Formula  Space group  Case  Theory  Remark  Result
gallium oxyhydroxide  #31  -  ML-GW (G0W0@r2SCAN)  -  estimated bandgap energy 6.11 eV
(0 0 1)-oriented Cu8Ag surface  #139  -  ML-DFT-r2SCAN  -  DFT-r2SCAN NH3 adsorption energy -0.59 eV
amorphous Zn41Sn31In28 oxide  -  -  ML-r2SCAN+rVV10  a learned potential made the glass  formation energy E_f -1.70 eV/atom
KWO2F3  #74  T/K = 300  ML-DFT-r2SCAN  -  κ_lat without phonon-isotope scattering 0.98 W/m·K
Rb4Na4Si9Se4S2  #99  -  ML-DFT-HSE06  -  estimated bandgap energy 1.75 eV
Ni2Ge/4H-SiC(0001) Schottky junction  -  -  ML-r2SCAN with HSE06 band edges  this method failed a lab check  Schottky barrier Φn 1.37 eV
SiAg12BS9  R-3  -  ML-r2SCANh  -  optical dielectric constant 7.62
Sr5Mg2Sb  #140  -  ML-DFT-r2SCAN  -  bulk modulus B0 20.9 GPa
Ni15Pt8B6  #225  -  ML-DFT-r2SCAN  -  bulk modulus B0 243 GPa
Cs3FeNi3Au2O9  P-1  -  ML-DFT-r2SCAN  -  ΔHf -1.14 eV/atom
RbTlGa2F8  #36  -  ML-DFT-r2SCAN  -  optical dielectric constant 2.40
MgAg8In2  C2/m  -  ML-DFT-r2SCAN  -  bulk modulus B0 88 GPa
Ba2Ac2Si2O9  #14  -  ML-DFT-HSE06  -  optical dielectric constant 3.25
Sr2MgMoO6  I4/m  -  ML-DFT-r2SCAN  -  estimated bandgap energy 2.56 eV
β-Ga1.25Al0.75O3–β-AlGaO3 heterointerface, (010) orientation, at the in-plane lattice constant of β-Al1.5Ga0.5O3  -  -  an ML model of a dielectric-dependent hybrid + spin-orbit coupling  this method failed a lab check  conduction band step from β-Al0.75Ga1.25O3 to β-AlGaO3 0.33 eV
ScRu2Sb  Fm-3m  (210) surface  ML-r2SCAN+rVV10  -  work function 3.76 eV
KMg4P3  #166  Mg vacancy hopping, ion charge: 3, path: the easiest  ML-r2SCAN+rVV10 on a learned potential's paths  -  migration barrier 0.75 eV
LuN(100) (Fm-3m)/Ca4Bi2O(001) (I4/mmm) heterojunction  -  -  ML-r2SCAN+rVV10 with HSE06 band edges  -  valence band step from Ca4Bi2O to LuN -1.08 eV
Ba6PdAg2Au  P21/c  (010) surface  ML-DFT-r2SCAN  -  work function 2.35 eV
Ga7Te10(01-12) (R32) with a BaS3(001) (P-42_1m) overlayer  -  -  ML-r2SCAN+rVV10  this method failed a lab check  ideal work of separation 0.49 J m-2
crystalline Ta3Ru–amorphous HfO2 interface, with 4.5 interfacial O atoms per nm²  -  -  ML-DFT-r2SCAN  a learned potential made the glass; this method failed a lab check  EWF 4.01 eV
BaSrInO3Cl  #129  -  ML-r2SCAN+rVV10  -  mh* 0.94 m₀
Fr3V3Ni2O12  #2  -  ML-r2SCAN+U  -  mh* 8.6 m₀
non-crystalline Hf-Sc-O-N (cation ratio Hf:Sc = 75:25, N/(N+O) = 0.51)  -  -  ML-r2SCAN+rVV10  a learned potential made the glass  Young's modulus of elasticity 160 GPa